triclinic CH₆Br₃MnCu [P1] / ML-r2SCAN+rVV10 / volume 14.8 Å³ per atom
monoclinic C₃H₇NO₅ [P2₁/c] / ML-r2SCAN+rVV10 / volume 8.40 Å³ per atom
trigonal Al4 Hf1 Ni1 S6 Sb1 [P3̄m1] / ML-r2SCAN / volume 22.3 Å³ per atom
cubic Cu22 Ga4 Ni1 [F4̄3m] / ML-r2SCAN / volume 11.9 Å³ per atom
cubic Cr3 Mn3 Ni1 [Fd3̄m] / ML-r2SCAN / volume 13.3 Å³ per atom
trigonal F6 Fe1 Pb1 Zn1 [P3̄1c] / ML-r2SCAN / volume 14.7 Å³ per atom
monoclinic gallium vanadate (GaVO₄) [P2/c] / ML-HSE06 / volume 9.57 Å³ per atom
tetragonal Br3 Cs5 K1 [P4/mbm] / ML-r2SCAN / volume 51.6 Å³ per atom
Y18Zn2Ni4Ru3 [P-3] / ML-r2SCAN / volume 25.1 Å³ per atom
orthorhombic Ag1 Cu6 Ga6 [Immm] / ML-r2SCAN / volume 14.0 Å³ per atom
monoclinic Ni1 Ru3 Sn8 [P2₁] / ML-r2SCAN / volume 20.4 Å³ per atom
orthorhombic Cs1 Lu1 Mn1 Se3 [Cmcm] / ML-r2SCAN+rVV10 / volume 29.3 Å³ per atom
triclinic Be4 N4 Sn1 [P1̄] / ML-r2SCAN+U / volume 8.93 Å³ per atom
orthorhombic F6 La1 Nd1 [Pmc2₁] / ML-r2SCAN / volume 13.6 Å³ per atom
orthorhombic Ba2 H1 Pt10 [Cmm2] / ML-r2SCAN / volume 18.2 Å³ per atom
Th2Bi3Te [Pm] / ML-r2SCAN+rVV10 / volume 31.8 Å³ per atom
monoclinic Co1 Ge12 Ni5 [P2/c] / ML-r2SCAN / volume 15.2 Å³ per atom
monoclinic Al2 Fe1 Ge2 [C2/m] / ML-r2SCAN / volume 16.0 Å³ per atom
orthorhombic La1 Pt1 W1 [Pnma] / ML-r2SCAN / volume 21.7 Å³ per atom
Cu2ZrTe2 [R-3m] / ML-r2SCAN / volume 22.4 Å³ per atom
hexagonal Co9 Ni3 V4 [P6₃/mmc] / ML-r2SCAN / volume 11.1 Å³ per atom
Hf4AlSe5 [C2/m] / ML-r2SCAN / volume 22.0 Å³ per atom
tetragonal Ag1 Ba1 Ga6 [P4/mmm] / ML-r2SCAN / volume 21.0 Å³ per atom
cubic F6 Si1 Sn1 [Fm3̄m] / ML-r2SCAN+U / volume 16.9 Å³ per atom